Estimates, from a fitted model

# ML-estimated thermal conductivity [W/m·K]; ML-estimated volume per atom [Å³]; ML-estimated bulk modulus [gigapascals]; ML-estimated Debye characteristic temperature [K]
LiMgAl 42.9 18.5 42 470
YCrSb [F-43m] 3.64 22 73 270
NaLaSn2O6 3.73 12.9 160 500
NdTl2 [No. 74] 12.1 27 54 160
Ca2.66Dy1.34Bi3 1.47 31 44 190
MnTl2Sb2Se6 0.54 28 30 150
bismuth(II) oxide (BiO) 17.1 18.0 72 190
GeRhSi 17.6 15.3 160 360